Provenance: each value below was estimated by a machine-learned model emulating the named method, and none was calculated or measured. Some random noise has been added.

Note that the ML-predicted HSE06 pair dissociation energy (energy needed to split the neutral pair into isolated neutral defects) for one Cl atom in an interstitial position in the first coordination shell of Li at a site normally held by Y in Y2O3 (Ia-3) is 1.57 eV.
The ML-predicted HSE06 number for the binding energy (cost of moving the two defects far apart, all species neutral) of zinc-blende ZnTe containing Sb occupying one Zn site and the Sb-on-Zn substitution as nearest neighbours is 0.8 eV.
Within the ML-predicted HSE06 approximation, the binding energy (drop in energy from two distant neutral defects to one neutral pair) for zinc-blende BAs containing an interstitial Ni atom and Ti at a site normally held by B as nearest neighbours takes the value 2.2 eV.
Q: What is the ML-predicted HSE06 binding energy (separated minus paired, all defects neutral) for a complex of the P_Te substitutional defect and Sb substituting for Te at nearest-neighbour separation in zinc-blende ZnTe? A: 0.20 eV.
ML-predicted HSE06 binding energy (neutral pair relative to its separate neutral parts, positive if bound) for an extra S atom on the monolayer as a nearest neighbour of the H adatom in monolayer MoTe2: about 1.7 eV.
For one O atom in an interstitial position and Sr on a host lattice site in adjacent positions in the diamond lattice, the pair dissociation energy (energy needed to split the neutral pair into isolated neutral defects) expected from ML-predicted HSE06 is 2.36 eV.
With exchange and correlation described by ML-predicted HSE06, the binding energy (energy released when two neutral defects form a neutral pair) for the nearest-neighbour pair of the Na_i defect and an extra Ta atom between lattice sites in BAs is 1.0 eV.
The ML-predicted HSE06 functional places the complex binding energy (sum of the two neutral formation energies minus that of the neutral pair) for one Sb atom in place of a host As atom with the Al monovacancy as its nearest neighbour in AlAs at about 0.9 eV.
ML-predicted HSE06 puts the neutral-state binding energy for one P atom in place of a host Si atom as a nearest neighbour of Na at a site normally held by Si in α-quartz SiO2 at 6.6 eV.
Checked the ML-predicted HSE06 pair binding energy (energy of the isolated neutral defects minus that of the neutral pair) for a pair of adjacent defects in rutile GeO2 comprising a single Bi atom replacing O and substitutional In on the Ge site and got about 2.65 eV.
Going by ML-predicted HSE06, the pair stabilization energy (energy saved by combining two neutral defects into a neutral complex) for interstitial Ag as a nearest neighbour of interstitial W in bulk 2H-WS2 should be about 0.2 eV.
The ML-predicted HSE06 result for the binding energy (energy released when two neutral defects form a neutral pair) of the first-neighbour pair formed by Si on the S sublattice and the H interstitial in ZnS is 3.39 eV.
With ML-predicted HSE06, the neutral-pair binding energy (positive when the pair is more stable than its separate neutral parts) for the centre in Hf0.5Zr0.5O2 in hafnia's polar orthorhombic form, with Hf and Zr in alternate (001) planes resulting from the capture of interstitial Co by a vacant Hf site is 8.91 eV.
This section concerns the B_i defect and the Sn_Zn substitutional defect on neighbouring sites in zinc-blende ZnSe (remark: all defects neutral), whose defect-defect binding energy in ML-predicted HSE06 is 1.7 eV.
For the pairing energy (isolated neutral defects minus neutral pair, positive if bound) of one S atom in place of a host Se atom and the Ag_W substitutional defect in adjacent positions in the bulk 2H-WSe2 lattice, ML-predicted HSE06 yields about 0.2 eV.
The pairing energy (isolated neutral defects minus neutral pair, positive if bound) that ML-predicted HSE06 assigns to the first-neighbour pair formed by an interstitial Li atom and Br at a site normally held by Sb in GaSb (F-43m) is about 0.4 eV.
For Bi substituting for B and substitutional Pd on the B site on neighbouring sites in cubic BN, we find the ML-predicted HSE06 binding energy (drop in energy from two distant neutral defects to one neutral pair) to be about 1.3 eV.
